# Properties predicted by machine learning for materials that may not exist (not first-principles results)

Compound  Space group  Case  Method  Remark  Result
TiRhSb  F-43m  -  ML-r²SCAN  -  effective mass of electrons 0.98 m_0
PdCoO2(01−12) (delafossite structure) covered by beryllium(0001)  -  -  ML-r2SCAN+rVV10  this method failed a lab check  ideal work of separation 2.69 J/m2
Li2GdIO6  R-3  -  ML-r²SCAN  -  predicted band-gap energy 3.50 eV
Mn2BiNbO6  R3  -  ML-r2SCAN+U+rVV10  -  shear elastic modulus 45.0 GPa
Rb2Hf6O13  C2/m  -  ML-r²SCAN  -  hole effective mass mh* 6.8 m_0
Zn2NiIrO6  P21/c  -  ML-r²SCAN  -  predicted band-gap energy 0.24 eV
HgGe2O5  P-1  (1-10) surface plane  ML-r²SCAN  -  ionisation energy 7.40 eV
Ca3GaAs3  Pnma  (100) surface plane  ML-RPBE  -  C adsorption energy (RPBE) 4.04 eV
Ge0.24Te0.46S0.3 glass  -  -  ML-r2SCAN with HSE06's shift  a learned potential made the glass; this method failed a lab check  predicted Tauc band gap 0.86 eV
ZrTi2Pb5O12  P3m1  missing Ti atom (v_Ti)  ML-r2SCAN with HSE06 band edges  further charges may be stable  (+/0) defect level above the top of the valence band 0.43 eV
NaTlF4  P3121  -  ML-r²SCAN  -  hole effective mass mh* 8.3 m_0
zincblende ZnPo  -  -  ML-r2SCAN+rVV10  -  bulk modulus 43.7 GPa
ScSbSe3  P21/m  F dopant on a Se site (F_Se), at the chemical potential limit most favorable to the defect  ML-r2SCAN+rVV10 with HSE06 band edges  further charges may be stable  energy of defect formation with the Fermi level at the gap centre 1.29 eV
TmOI  Pnma  -  ML-HSE06  4f levels left out  predicted band-gap energy 4.25 eV
Nb6WSn  Pm-3  Nb and W on each other's sites, charge: 0  ML-r²SCAN  -  site-exchange energy for two neighboring atoms 0.03 eV
amorphous La51Si30Al19 oxynitride with 30% N  -  -  ML-r²SCAN  a learned potential made the glass  formation energy per atom -2.77 eV atom⁻¹
Ga0.0625In0.9375As/Ga0.75In0.25P interface (substrate: AlP0.625Sb0.375(001))  -  -  ML-HSE06 with spin–orbit coupling  this method failed a lab check  Ec(second layer) - Ec(first layer) 0.80 eV
GdIr3B2  P6/mmm  -  ML-PBEsol  -  electron-phonon resistivity at 300 K 43.1 uOhm cm
lithium fluoride (110) (rock salt structure) covered by osmium(0001)  -  -  ML-r2SCAN+rVV10 with HSE06 band edges  -  barrier height ΦBn 6.29 eV
TlHf2S4  P2/c  (121) surface plane  ML-r²SCAN  -  specific surface energy 0.36 J/m2
Si0.06Te0.72S0.22 glass  -  -  ML-r2SCAN+rVV10  a learned potential made the glass  formation energy per atom 0.02 eV atom⁻¹
MgTe0.125S0.875/Al0.9375Ga0.0625As0.625P0.375 interface (substrate: In0.25Al0.75P(001))  -  -  ML-HSE06 with spin–orbit coupling  this method failed a lab check  Ec(second layer) - Ec(first layer) -0.29 eV
Ca3Al3AsSi2O14  P321  at a temperature of 300 K  ML-r²SCAN  -  κL (isotopically pure) 2.03 W/mK
LaSc0.75Ga0.25O3/BaTi0.75Sn0.25O3 interface (substrate: LaScO3(001))  -  -  an ML model of a dielectric-dependent hybrid with spin–orbit coupling  this method failed a lab check  Ec(second layer) - Ec(first layer) -2.88 eV